Estimates, from a fitted model

For each compound: ML-estimated optical dielectric constant; ML-estimated Debye temperature θ_D [K]; ML-estimated thermal conductivity [W/(cm K)]
Ba1 S9 Tl6 V2 6.9 152 0.00370
CsH0.88F0.12 2.95 137 0.0109
S8 Si1 Zr3 7.3 299 0.0222
K4 Ni1 O6 3.23 288 0.0169
Al0.41In0.0297Ca0.0003Ga0.56N 4.66 693 0.193
NaTaSiO5 3.37 468 0.0273
Cl6 Mo1 4.67 170 0.0147
SCl4 3.73 151 0.0133